A fitted model's guesses for materials that may not exist (not first-principles results):

We ran ML-r²SCAN on a PdSb/N-terminated diamond(001) Schottky contact and found that its interfacial energy is 4.04 J m-2.

When CsSb0.5Nb0.5O3/Sr0.5Pb0.5TiO3 on LaScO3(001) is calculated with an ML model of a dielectric-dependent hybrid + SOC (remark: this method failed a lab check), the conduction band lineup (second layer measured from the first layer) is -0.67 eV.

We ran ML-r²SCAN on monoclinic LiReS3 (P2/c, #13) and found that its elastic shear modulus is 20.5 GPa.

When a (3-1-24) slab of rhombohedral Al5Cu4SnPS10 (R3, #146) (from the bulk band edges) is calculated with ML-r²SCAN, the IP is 5.52 eV.

We ran ML-r²SCANh on trigonal In5GaSbSeS5 (P-3m1, #164) and found that its estimated electronic band gap is 0.99 eV.

When cubic SiGe(110) deposited on cubic CuI(100), lattice match 2 is calculated with ML-r²SCAN+rVV10 with HSE06 band edges, the valence band lineup (film measured from the substrate) is 0.54 eV.

When orthorhombic NaMnOF2 (Cmcm, #63) is calculated with ML-r²SCAN+U (remark: without LO-TO splitting), the highest phonon wavenumber at q = 0 (without LO–TO splitting) is 699 cm^-1.

We ran ML-HSE06 with spin-orbit coupling on La2V5Sb3 (Cmcm) and found that its estimated electronic band gap is 0.00 eV.

When Os3Ga2Ge3 (P-4n2) is calculated with ML-r²SCAN, the ion-clamped dielectric constant is 21.2.

We ran ML-r²SCAN+rVV10 on the neutral O vacancy (V_O) in tetragonal Li2O (P4/nmm, #129) (oxygen chemical potential at its upper limit) and found that its E_f is 7.11 eV.

We ran ML-r²SCAN+rVV10 on a dilute Mn impurity in rhombohedral Sn (R-3m, #166) and found that its ΔH_sol (elemental solute reference) is 1.02 eV.

We ran ML-HSE06 on Ge on Zr's site in ZrGeO4 (I41/amd) (remark: further charges may be stable) and found that its (0/−) CTL above the VBM is 4.27 eV.

We ran ML-r²SCAN+D4 on monoclinic GaTi2TaO8 (Pc, #7) and found that its compression modulus is 215 GPa.

When a (010) slab of monoclinic Cs3Nb2AsSe11 (Cc, #9) (from the bulk band edges) is calculated with ML-r²SCAN+rVV10, the IP is 4.60 eV.

We ran ML-r²SCAN+rVV10 on the neutral Sn vacancy (V_Sn) in rhombohedral Cu4Sn2S5 (R-3m, #166) (tin chemical potential at its upper limit) and found that its E_f is 0.97 eV.

We ran ML-r²SCAN on a-ZrO2 with a Ca3Ta metal gate (remark: a learned potential made the glass) and found that its unrelaxed work of adhesion is 3.48 J m-2.